# Properties predicted by machine learning for known or invented materials

According to ML-HSE06 + SOC, an In0.3125Al0.3125Ga0.375As0.3125P0.6875/SiGe (Ge fraction 0.40625) heterostructure on GaAs(110) (remark: this method failed a lab check) has a conduction band offset (Si0.59375Ge0.40625 relative to In0.3125Al0.3125Ga0.375As0.3125P0.6875) of -0.44 eV. At the ML-HSE06 + SOC level, a ZnMgS (Zn fraction 0.3125)/AlPSb (Sb fraction 0.3125) heterostructure on ZnS(001) (remark: this method failed a lab check) shows a conduction band offset (AlP0.6875Sb0.3125 relative to Zn0.3125Mg0.6875S) of -0.57 eV. According to ML-HSE06 + SOC, a SiGe (Ge fraction 0.3125)/SiGe (Ge fraction 0.6875) heterostructure on In0.25Al0.125Ga0.625As(110) (remark: this method failed a lab check) has a conduction band offset (Si0.3125Ge0.6875 relative to Si0.6875Ge0.3125) of 0.17 eV. According to ML-HSE06 + SOC, Al0.6875Ga0.3125As0.5625Sb0.4375/Hg0.3125Zn0.6875S0.0625Te0.9375 on InP(001) (remark: this method failed a lab check) has a conduction band offset (Hg0.3125Zn0.6875S0.0625Te0.9375 relative to Al0.6875Ga0.3125As0.5625Sb0.4375) of -0.33 eV. According to ML-HSE06 + SOC, Al0.4375Ga0.5625As/Al0.25Ga0.75As0.1875P0.8125 on Ge(110) (remark: this method failed a lab check) has a conduction band offset (Al0.25Ga0.75As0.1875P0.8125 relative to Al0.4375Ga0.5625As) of -0.18 eV. According to ML-HSE06 + SOC, a SiGe (Ge fraction 0.78125)/Al0.375Ga0.625As0.9375Sb0.0625 heterostructure on Ge(110) (remark: this method failed a lab check) has a conduction band offset (Al0.375Ga0.625As0.9375Sb0.0625 relative to Si0.21875Ge0.78125) of 0.27 eV. At the ML-HSE06 + SOC level, an AlGaP (Al fraction 0.1875)/HgZnS (Hg fraction 0.5) heterostructure on GaAs0.375P0.625(001) (remark: this method failed a lab check) shows a conduction band offset (Hg0.5Zn0.5S relative to Al0.1875Ga0.8125P) of -0.92 eV. According to ML-HSE06 + SOC, an InGaAs (In fraction 0.125)/ZnSTe (Te fraction 0.5) heterostructure on Ge(110) (remark: this method failed a lab check) has a conduction band offset (ZnS0.5Te0.5 relative to In0.125Ga0.875As) of 0.57 eV. According to ML-HSE06 + SOC, a Zn0.25Cd0.75Se0.3125Te0.6875/Hg0.3125Cd0.6875Se0.125Te0.875 heterostructure on In0.5Ga0.5Sb(001) (remark: this method failed a lab check) has a conduction band offset (Hg0.3125Cd0.6875Se0.125Te0.875 relative to Zn0.25Cd0.75Se0.3125Te0.6875) of -0.33 eV. According to ML-HSE06 + SOC, Si0.25Ge0.75/Si0.21875Ge0.78125 on Ge(001) (remark: this method failed a lab check) has a conduction band offset (Si0.21875Ge0.78125 relative to Si0.25Ge0.75) of 0.03 eV. At the ML-HSE06 + SOC level, a ZnCdSe (Zn fraction 0.4375)/Cd0.6875Mg0.3125S0.875Se0.125 heterostructure on Zn0.4375Cd0.5625Se(001) (remark: this method failed a lab check) shows a conduction band offset (Cd0.6875Mg0.3125S0.875Se0.125 relative to Zn0.4375Cd0.5625Se) of 0.19 eV. According to ML-HSE06 + SOC, an InAlN (In fraction 0.125)/In0.0625Al0.1875Ga0.75N heterostructure on ZnO(0001) (remark: this method failed a lab check) has a conduction band offset (In0.0625Al0.1875Ga0.75N relative to In0.125Al0.875N) of -0.62 eV. According to ML-HSE06 + SOC, an InAlP (In fraction 0.25)/GaAsP (P fraction 0.6875) heterostructure on AlAs0.1875P0.8125(001) (remark: this method failed a lab check) has a conduction band offset (GaAs0.3125P0.6875 relative to In0.25Al0.75P) of 0.45 eV. At the ML-HSE06 + SOC level, a CdSTe (Te fraction 0.25)/AlPSb (Sb fraction 0.75) heterostructure on InP(110) (remark: this method failed a lab check) shows a conduction band offset (AlP0.25Sb0.75 relative to CdS0.75Te0.25) of 0.77 eV. At the ML-HSE06 + SOC level, an Al0.75Ga0.25As0.5625Sb0.4375/AlAs heterostructure on InAs(001) (remark: this method failed a lab check) shows a conduction band offset (AlAs relative to Al0.75Ga0.25As0.5625Sb0.4375) of -0.29 eV. At the ML-HSE06 + SOC level, a MgSeTe (Te fraction 0.0625)/Zn0.1875Cd0.1875Mg0.625S0.3125Se0.6875 heterostructure on AlP(001) (remark: this method failed a lab check) shows a conduction band offset (Zn0.1875Cd0.1875Mg0.625S0.3125Se0.6875 relative to MgSe0.9375Te0.0625) of -0.13 eV. At the ML-HSE06 + SOC level, In0.5625Ga0.4375As/Al0.375Ga0.625As0.625Sb0.375 on GaAs(110) (remark: this method failed a lab check) shows a conduction band offset (Al0.375Ga0.625As0.625Sb0.375 relative to In0.5625Ga0.4375As) of 0.56 eV. According to ML-HSE06 + SOC, an In0.25Al0.3125Ga0.4375N/AlGaN (Al fraction 0.625) heterostructure on ZnO(0001) (remark: this method failed a lab check) has a conduction band offset (Al0.625Ga0.375N relative to In0.25Al0.3125Ga0.4375N) of 0.97 eV. At the ML-HSE06 + SOC level, a GaAsSb (Sb fraction 0.6875)/InAs heterostructure on InAs(110) (remark: this method failed a lab check) shows a conduction band offset (InAs relative to GaAs0.3125Sb0.6875) of -0.48 eV. According to ML-HSE06 + SOC, AlAs0.0625Sb0.9375/AlAs on InP(001) (remark: this method failed a lab check) has a conduction band offset (AlAs relative to AlAs0.0625Sb0.9375) of -0.29 eV. According to ML-HSE06 + SOC, a SiGe (Ge fraction 0.71875)/SiGe (Ge fraction 0.625) heterostructure on Ge(001) (remark: this method failed a lab check) has a conduction band offset (Si0.375Ge0.625 relative to Si0.28125Ge0.71875) of -0.11 eV. According to ML-HSE06 + SOC, an InGaSb (In fraction 0.5)/InAs heterostructure on GaSb(001) (remark: this method failed a lab check) has a conduction band offset (InAs relative to In0.5Ga0.5Sb) of -0.79 eV. At the ML-HSE06 + SOC level, CdSe0.75Te0.25/Zn0.375Mg0.625Te on CdTe(001) (remark: this method failed a lab check) shows a conduction band offset (Zn0.375Mg0.625Te relative to CdSe0.75Te0.25) of 1.28 eV. According to ML-HSE06 + SOC, a ZnS0.3125Se0.1875Te0.5/Al0.5625Ga0.4375As0.75P0.25 heterostructure on In0.25Al0.75As(001) (remark: this method failed a lab check) has a conduction band offset (Al0.5625Ga0.4375As0.75P0.25 relative to ZnS0.3125Se0.1875Te0.5) of -0.15 eV.